{"compound": "Zn2SnSiN4", "space_group": "I-4, tetragonal", "method": "ML-r2SCAN", "shear modulus [GPa]": 95}
{"compound": "Nb6Co2IrAu3", "space_group": "Pm, monoclinic", "method": "ML-r2SCAN", "shear modulus [GPa]": 68}
{"compound": "LiNdSn2O6", "space_group": "Pmc21, orthorhombic", "method": "ML-r2SCAN", "shear modulus [GPa]": 79}
{"compound": "Cr2MnIrN", "space_group": "Pmm2, orthorhombic", "method": "ML-r2SCAN", "shear modulus [GPa]": 107}